These notes report only estimates from a machine-learned model of what the named methods would give, not calculations or measurements. Some random noise has been added.

For In substituting for Si sitting between the PtGe (MnP type) film and the Si(111) surface (remark: an idealized interface), ML-predicted r2SCAN gives the interface segregation energy (lowest-energy interface site minus semiconductor bulk site) as -1.1 eV.
We consider the Ta interstitial at the interface of Si(110) with an overlayer of YB12 (remark: an idealized interface), for which the ML-predicted r2SCAN interface segregation energy is about -2.3 eV.
ML-predicted r2SCAN | amorphous Ga2O3 on Si(001) with the Mo interstitial at the interface (remark: an idealized interface; a learned potential made the glass) | interfacial segregation energy (energy at the preferred interface site, taking the semiconductor interior as zero) | -0.3 eV
The interfacial segregation energy obtained with ML-predicted r2SCAN for interstitial F at the IrGe/SiGe(110) interface (remark: an idealized interface) is about -1.21 eV.
For Pt2Sn3 (relaxed from COD 1522860) on Si(111) with substitutional Ge at the interface (remark: an idealized interface), we find the ML-predicted r2SCAN interfacial segregation energy to be about 0.0 eV.
For an interstitial W atom located at the SiGe(110)/Fe3Si boundary (remark: an idealized interface), the ML-predicted r2SCAN interfacial segregation energy (energy at the preferred interface site, taking the semiconductor interior as zero) is about -3.53 eV.
Density functional theory with ML-predicted r2SCAN puts the segregation energy per atom (most stable interface position minus a position inside the semiconductor) for Te on a host lattice site at the junction of ScGa3 and Si(110) (remark: an idealized interface) at about -3.0 eV.
Here the segregation energy (final minus initial energy as the dopant leaves the semiconductor interior for the best interface site) for an extra Cr atom between lattice sites at the interface between amorphous In0.9P0.1O1.6 and Si(001) (remark: an idealized interface; a learned potential made the glass) is given by ML-predicted r2SCAN as about 0.3 eV.
Checked the ML-predicted r2SCAN solute segregation energy (energy with the dopant at its preferred interface site less that with it in the semiconductor) for a substitutional C atom at the interface of HfRh (relaxed from COD 1522742) on Si(111) (remark: an idealized interface) and got -0.6 eV.
